Estimated by a model fitted to DFT

- I4/mmm MoSi2(001) on Pnma Cr3C(001): estimated r2SCAN+rVV10 interface separation energy 4.81 J m-2